Neural-network predictions for possibly hypothetical materials.

Cs2LiPa2Cd4Te7S3 (space group Pmm2) | ML-r2SCAN+rVV10 | electron effective mass 5.0 m_0
LiPF6 (space group R-3) | ML-r2SCAN | electron effective mass 0.76 m_0
Ca3Cd6In4Sb2P8 (space group Pm) | ML-r2SCAN+rVV10 | electron effective mass 0.139 m_0
BiGaO3 (space group R3c) | ML-r2SCAN | electron effective mass 0.61 m_0
In(OH)Sr (space group P212121) | ML-r2SCAN | electron effective mass 0.68 m_0
CaAgAs (space group P4/nmm) | ML-r2SCAN | electron effective mass 0.114 m_0
HfSiF8 (space group Pnma) | ML-r2SCAN+rVV10 | electron effective mass 6.3 m_0
Ca4PbS5 (space group C2/m) | ML-r2SCAN | electron effective mass 0.51 m_0